Estimated by a model fitted to DFT

* zinc-blende ZnTe, Y interstitial carrying total charge +1: ML-predicted r2SCAN long-range migration barrier 1.32 eV
* α-Al2O3, single Ga atom replacing Al next to the Na_Al substitutional defect: surrogate HSE06 stabilization energy of the pair in Ga_Al(0) + Na_Al(-1) → Ga_Al–Na_Al(-1) 0.13 eV
* cubic diamond (C), Cr at an interstitial site and interstitial Ni on neighbouring sites: ML-HSE06 (remark: shallow levels aren't counted) transition level above valence band (0/-1) 4.66 eV
* alpha-Ge, Se_Ge-Mn_i pair: estimated HSE06 binding energy (positive if they attract) (Se_Ge(+2) + Mn_i(+1) → Se_Ge–Mn_i(+3)) -0.3 eV
* bixbyite In2O3, P_O–V_O complex carrying total charge -1: ML-predicted r2SCAN activation energy for migration 2.92 eV
* α-quartz SiO2, O on Si's site next to Sc on Si's site: surrogate HSE06 binding energy associated with O_Si(+1) + Sc_Si(-1) → O_Si–Sc_Si(0) 2.1 eV
* fluorite CaF2, Ag on the Ca sublattice and the Si-on-F substitution side by side: ML-predicted HSE06 (remark: shallow levels aren't counted) ε(+5/+4) above the valence band maximum 0.41 eV
* 3C-SiC, Si monovacancy paired with Te substituting for Si at nearest-neighbour distance: ML-predicted HSE06 pair binding energy for a Fermi level at the valence band's top 0.35 eV